ML estimates for possibly hypothetical materials (not calculations).

HfO2 (P21/c), O vacancy; ML-r2SCAN with HSE06 band edges (remark: further charges may be stable); transition level above valence band (+1/0): 4.14 eV
zinc-blende AlN, C-for-N substitution; ML-r2SCAN with HSE06 band edges (remark: further charges may be stable); transition level above valence band (+1/0): 1.03 eV
La3AlTiTe7 (P63, No. 173), W-for-Ti substitution; ML-r2SCAN with HSE06 band edges (remark: further charges may be stable); transition level above valence band (+1/0): 0.57 eV
CuGaTeS (Cc, No. 9), Ge-for-Ga substitution; ML-r2SCAN with HSE06 band edges (remark: further charges may be stable); transition level above valence band (+1/0): 1.07 eV
ZnAl2SiN4 (Imma, No. 74), N vacancy; ML-DFT-HSE06 (remark: further charges may be stable); transition level above valence band (+1/0): 3.91 eV
K5Rb3Mo4O16 (P1, No. 1), K-on-Rb antisite; ML-DD-RSH-CAM (remark: further charges may be stable); transition level above valence band (+1/0): 2.73 eV
CdSe (F-43m, No. 216), I-for-Se substitution; ML-r2SCAN+rVV10 with HSE06 band edges (remark: further charges may be stable); transition level above valence band (+1/0): 1.49 eV
ScGa7O12 (P-1, No. 2), Sc self-interstitial; ML-r2SCAN with HSE06 band edges (remark: further charges may be stable); transition level above valence band (+1/0): 4.53 eV
AgCd2InSe4 (I-42m, No. 121), Sn-for-In substitution; ML-DFT-HSE06 (remark: further charges may be stable); transition level above valence band (+1/0): 1.21 eV
Mn5O8 (R-3), interstitial O; ML-DFT-HSE06 (remark: further charges may be stable); transition level above valence band (+1/0): 0.57 eV
Y3CuO6 (P-1, No. 2), Li interstitial defect; ML-DFT-HSE06 (remark: further charges may be stable); transition level above valence band (+1/0): 1.45 eV
scheelite CaWO4, H interstitial defect; ML-DD-RSH-CAM (remark: further charges may be stable); transition level above valence band (+1/0): 5.06 eV
As2Pt3Se8 (Pbam, No. 55), As self-interstitial; ML-r2SCAN with HSE06 band edges (remark: further charges may be stable); transition level above valence band (+1/0): 0.83 eV
Ba3Sn2 (P43212), Fe on Sn's site; ML-r2SCAN with HSE06 band edges (remark: further charges may be stable); transition level above valence band (+1/0): 0.33 eV
ZnCd2Hg3S6 (R3m, No. 160), F-for-S substitution; ML-DFT-HSE06 (remark: further charges may be stable); transition level above valence band (+1/0): 1.18 eV
BaF2 (Pnma), S on F's site; ML-DFT-HSE06 (remark: further charges may be stable); transition level above valence band (+1/0): 3.23 eV